According to ML-r2SCAN+rVV10, SrNdSbS4 (space group Pnma) (at 300 K) has a monoisotopic lattice thermal conductivity of 1.3 W m-1 K-1.
At the ML-r²SCAN level, the potassium magnesium aluminum fluoride KMgAlF6 (space group P-6m2) (temperature: 300) shows a r2SCAN-BTE orientationally averaged lattice thermal conductivity at 300 K in the isotopically pure limit of 3.1 W m-1 K-1.
According to ML-r²SCAN, Na3HfV2GeS8 (space group C2/m) (at 300 K) has a monoisotopic lattice thermal conductivity of 1.6 W m-1 K-1.
According to ML-r²SCAN, TaGaPbSrO6 (space group R3) (at 300 K) has a monoisotopic lattice thermal conductivity of 2.4 W m-1 K-1.